Surrogate-model predictions

crystal & symmetry & system & functional & result \\
\hline
o-HfO2 & Pca21 & tin at a hafnium site next to strontium on the hafnium site & estimated HSE06 & energy lowering upon pairing, Sn_Hf(0) + Sr_Hf(+1) → Sn_Hf–Sr_Hf(+1) 0.37 eV \\
4H-SiC & - & complex of Sn substituting for C and one S atom in place of a host C atom at nearest-neighbour separation & ML-estimated HSE06 & complex binding energy, S_C(+1) + Sn_C(0) → S_C–Sn_C(+1) -0.03 eV \\